A fitted model's guesses:

With ML-r2SCAN, we obtain for Hf4Zr5Nb15Ru24 (space group Immm) a free-carrier plasma energy without interband screening of 3.86 eV.

Calculations on LaRhPdSn (space group P-6m2) with ML-r2SCAN yield a free-carrier plasma energy without interband screening of 4.74 eV.

Calculations on FeCuZnIn (space group P21/m) with ML-r2SCAN yield a free-carrier plasma energy without interband screening of 4.48 eV.

With ML-r2SCAN, we obtain for GdMg (space group Pm-3m) a free-carrier plasma energy without interband screening of 3.29 eV.

Calculations on Y4ScAl (space group P4/mmm) with ML-r2SCAN yield a free-carrier plasma energy without interband screening of 2.44 eV.

Calculations on YNb5W4 (space group P4/mmm) with ML-r2SCAN yield a free-carrier plasma energy without interband screening of 4.81 eV.

Calculations on Y6NiPt5 (space group Cmmm) with ML-r2SCAN yield a free-carrier plasma energy without interband screening of 5.98 eV.

With ML-r2SCAN, we obtain for Sc2ZrRu2 (space group P4/mbm) a free-carrier plasma energy without interband screening of 3.40 eV.